Approximate values from a learned model for materials that may not exist.

We ran ML-DFT (r2SCAN) on BeCr3Cd2O6 (Cmc21) (at 300 K) and found that its median lifetime (heat carriers) is 14.7 ps.
We ran ML-DFT (r2SCAN) on Er7Zr7Fe3Ir44Rh3 (I4/mmm) and found that its states at the Fermi level is 0.662 per eV per atom.
When the Ba$_{2}$PdF$_{6}$ (100)/CuGaSe$_{2}$ (101) heterointerface is calculated with ML-r²SCAN+rVV10 with HSE06 band edges, the conduction offset (film less substrate) is 0.14 eV.
We ran ML-r²SCAN+rVV10 on amorphous Ge73Al27 oxide (remark: a learned potential made the glass) and found that its mean coordination of the cations is 4.21.
We ran ML-DFT (r2SCAN) on In$_{3}$Ni$_{2}$V (P4/mmm, No. 123) and found that its interband ε2 (0.5 eV) is 48.
We ran ML-DFT (r2SCAN) on AlAg$_{2}$Tl (P4/mmm, No. 123) and found that its rms Fermi velocity is 11.9 ×10⁵ m/s.
We ran ML-DFT (r2SCAN) on AlGa$_{2}$Pd$_{4}$Ca (R$\bar{3}$m, No. 166) and found that its interband ε2 (5 eV) is 5.49.
When Ta4GeC2Bi (P-6m2) is calculated with ML-DFT (r2SCAN), the states at Fermi level with spin-orbit coupling is 0.372 per eV per atom.
We ran ML-DFT (r2SCAN) on NaSe$_{2}$ (C2/m, No. 12) and found that its estimated least direct gap is 0.89 eV.
When SrNaTl$_{2}$F$_{6}$ (I4/mmm, No. 139) is calculated with ML-DFT (r2SCAN), the hole mass (in the ab plane) is 4.4 m_e.
We ran ML-DFT (r2SCAN) on La24In7GaO48 (Cm) (at 300 K) and found that its heat capacity weighted anharmonic linewidth percent of frequency is 2.94.
We ran ML-r²SCAN+rVV10 on MnB$_{2}$TeSeO$_{2}$ (P3, No. 143) (T = 300 K) and found that its median free path (heat carriers) is 64 nm.
We ran ML-r²SCAN+rVV10 on Ag$_{2}$Ra$_{2}$AsPS$_{8}$ (I$\bar{4}$, No. 82) and found that its electron mass (in the ab plane) is 1.34 m_e.
We ran ML-r²SCAN+U on Bi$_{4}$Lu$_{2}$Cd$_{2}$O$_{11}$ (Cm, No. 8) and found that its estimated least direct gap is 2.53 eV.
When PaTlCl$_{5}$ (C2/c, No. 15) is calculated with ML-r²SCAN+rVV10, the estimated least direct gap is 1.14 eV.
When PtDyGe (Pnma, No. 62) is calculated with ML-DFT (r2SCAN), the lowest plasma frequency is 3.41 eV.